Surrogate-model predictions

{"compound": "monoclinic HfO2", "space_group": "P21/c", "system": "Ta on Hf's site next to interstitial Li", "method": "estimated HSE06", "binding energy (positive if they attract) (Ta_Hf(-1) + Li_i(0) → Ta_Hf–Li_i(-1)) [eV]": 0.42}
{"compound": "4H-SiC", "system": "vacancy-assisted diffusion of substitutional hafnium on carbon sites, net charge 0", "method": "ML-estimated HSE06", "migration barrier [eV]": 5.23}